Task: estimate the ML-r²SCAN result for SrLa<sub>2</sub>Y<sub>6</sub>S<sub>13</sub> (P6<sub>3</sub>cm).
Answer: Tr(κ<sub>L</sub>)/3 of the isotopically pure material at room temperature (BTE, r2SCAN functional) 1.84 W/(m K)

Task: estimate the ML-r2SCAN with HSE06 band edges result for W on the Nb site (W<sub>Nb</sub>) in columbite-type MgNb<sub>2</sub>O<sub>6</sub> (remark: further charges may be stable).
Answer: (+/0) thermodynamic transition level above the valence band edge 3.92 eV

Q: What does ML-r2SCAN+rVV10 with HSE06 band edges give for WS<sub>2</sub>(0001) [P6<sub>3</sub>/mmc] on top of BaSiO<sub>3</sub>(001) [P2<sub>1</sub>2<sub>1</sub>2<sub>1</sub>]?
A: The hole barrier from the film into the substrate is 1.26 eV.

Task: estimate the ML-r²SCAN result for CaCr<sub>5</sub>Se<sub>4</sub>S<sub>4</sub> (P2<sub>1</sub>/c) (remark: without LO-TO splitting).
Answer: top zone-centre optical mode 358 1/cm

Task: estimate the ML-r2SCAN+rVV10 with HSE06 band edges result for monolayer GaTe on Ni(111) (remark: this method failed a lab check).
Answer: electron injection barrier 0.70 eV

Q: What does ML-r²SCAN give for Ce<sub>2</sub>Ga<sub>3</sub>Ge (Pmm2)?
A: The ω<sub>p</sub> is 2.64 eV.

Task: estimate the ML-r²SCAN result for Ca<sub>3</sub>Ni<sub>6</sub>PdB<sub>2</sub> (R-3m).
Answer: bulk modulus B 120 GPa

Q: What does ML-r2SCAN+rVV10 give for Cu3Au(111) on InTaO4(010) (wolframite structure) (remark: this method failed a lab check)?
A: The interface separation energy is 1.20 J/m^2.

Q: What does an ML model of the study of a defect (r2SCAN+rVV10, against HSE06's band edges) give for Pd on In's site in InAs (F-43m) (remark: further charges may be stable)?
A: The mid-gap defect formation energy in the most favourable chemical-potential limit is 2.15 eV.

Q: What does ML-r2SCAN+rVV10 give for Fm-3m Rh(110) on R-3m SrCN2(01-12) (remark: this method failed a lab check)?
A: The work of separation per unit area is 1.46 J/m^2.

Q: What does ML-r²SCAN give for the (131) surface of GeN15 (P-1) (from the bulk band edges)?
A: The ionisation energy is 7.03 eV.

Task: estimate the ML-r2SCAN+rVV10 result for Sr<sub>0.51</sub>Ta<sub>0.24</sub>In<sub>0.13</sub>Ga<sub>0.12</sub>O<sub>x</sub> glass (remark: a learned potential made the glass).
Answer: ΔE<sub>f</sub> -2.91 eV per atom